{"formula": "V₃AgW₂O₁₄", "sg": "C2, monoclinic", "xc": "ML-r2SCAN", "me* [m₀]": 3.0}
{"formula": "junction between Hg₀.₅₆₂₅Zn₀.₄₃₇₅S₀.₉₃₇₅Se₀.₀₆₂₅ and Al₀.₈₇₅In₀.₁₂₅P on Si₀.₇₅Ge₀.₂₅(001)", "xc": "ML-HSE06+SOC", "remark": "this method failed a lab check", "CBO (In₀.₁₂₅Al₀.₈₇₅P relative to Hg₀.₅₆₂₅Zn₀.₄₃₇₅S₀.₉₃₇₅Se₀.₀₆₂₅) [eV]": 0.81}
{"formula": "Na₂Ta₂O₃Cl₆", "sg": "P3₁21, trigonal", "xc": "ML-HSE06", "estimated bandgap energy [eV]": 4.43}
{"formula": "Ta₄₇VGe₄₇Be", "sg": "Pm, monoclinic", "xc": "ML-r2SCAN", "enthalpy of formation [eV atom⁻¹]": -0.29}
{"formula": "Sc2CuIn", "sg": "Fm-3m", "xc": "ML-r2SCAN", "estimated bandgap energy [eV]": 0.00}
{"formula": "Cu₆SnWS₈", "sg": "F4̄3m, cubic", "case": "Mg(Cu)", "xc": "ML-r²SCAN with HSE06 band edges", "remark": "further charges may be stable", "(+1/0) charge transition level above the VBM [eV]": 1.26}
{"formula": "Heusler Rh₂TiSn", "case": "V(Rh) (q = 0), Rh-rich conditions", "xc": "ML-r2SCAN", "E_f [eV]": 0.54}
{"formula": "Zr6Fe7Ir16Au2", "sg": "C2", "xc": "ML-r2SCAN", "bulk modulus B0 [GPa]": 239}
{"formula": "SeO₃(1 0 1̄)", "sg": "P2₁/c, monoclinic", "case": "from the bulk band edges", "xc": "ML-HSE06", "ionization potential (IP) [eV]": 10.65}
{"formula": "SrTl₄MoS₉", "sg": "R3̄, rhombohedral", "xc": "ML-r²SCAN+rVV10", "rigidity modulus [GPa]": 10.5}
{"formula": "melt-quenched amorphous 51.5Al₂O₃-22.7MgO-16.7SiO₂-9.1TiO₂ (mol%)", "xc": "ML-r2SCAN", "remark": "a learned potential made the glass", "formation energy per atom [eV atom⁻¹]": -3.08}
{"formula": "Fe4GaGe", "sg": "P-62m", "case": "(10-11) surface", "xc": "ML-r2SCAN", "surface energy σ [J m-2]": 1.59}
{"formula": "Hf₃IrN(0 1 1)", "sg": "Cmcm, orthorhombic", "xc": "ML-r2SCAN", "electron work function [eV]": 3.84}
{"formula": "K2CdP2O7", "sg": "C2/c", "case": "(11-1) surface", "xc": "ML-BEEF-vdW, on RPBE's structures", "adsorption energy ΔE_ads of OH calculated with the BEEF-vdW functional [eV]": 1.72}
{"formula": "junction between NaTaO₃ and Ba₀.₅Ca₀.₅Sn₀.₇₅Ti₀.₂₅O₃ on K₀.₅Ag₀.₅TaO₃(001)", "xc": "an ML model of a dielectric-dependent hybrid+SOC", "remark": "this method failed a lab check", "CBO (Ba₀.₅Ca₀.₅Sn₀.₇₅Ti₀.₂₅O₃ relative to NaTaO₃) [eV]": 0.67}
{"formula": "V3Ti on amorphous SiO2", "xc": "ML-r2SCAN", "remark": "a learned potential made the glass", "work of adhesion Wad for rigid separation [J m-2]": 2.89}
{"formula": "Rh₄O₅Br₂", "sg": "Cm, monoclinic", "xc": "ML-r2SCAN", "me* [m₀]": 1.38}
{"formula": "Np2PbAu2Cl8O6", "sg": "Pmn21", "xc": "ML-r²SCAN+rVV10", "enthalpy of formation [eV atom⁻¹]": -1.62}
{"formula": "Os (0001) in contact with rock salt-structured TiC (001)", "xc": "ML-r²SCAN+rVV10", "remark": "this method failed a lab check", "reversible work per unit area to separate the interface into two free surfaces [J m-2]": 3.74}
{"formula": "AlBiH20C15N6", "sg": "Pmc21", "xc": "ML-r2SCAN", "average linear thermal expansivity at T = 300 K [ppm/°C]": 21.4}
{"formula": "AgHg₂GaS₄", "sg": "I4̄2m, tetragonal", "case": "Li(Hg)", "xc": "ML-r²SCAN with HSE06 band edges", "remark": "further charges may be stable", "(0/-1) charge transition level above the VBM [eV]": 0.04}
{"formula": "amorphous Zr55Ti32Mg13 oxide", "xc": "ML-r²SCAN with HSE06's shift", "remark": "a learned potential made the glass; this method failed a lab check", "estimated band gap energy by the Tauc method [eV]": 4.38}
{"formula": "monolayer MoSe2 on TaC(100)", "xc": "ML-r²SCAN+rVV10", "work of adhesion W_adh for rigid separation [J m-2]": 0.72}
{"formula": "Co₃MoAs₄", "sg": "Pm, monoclinic", "xc": "ML-HSE06", "estimated bandgap energy [eV]": 0.00}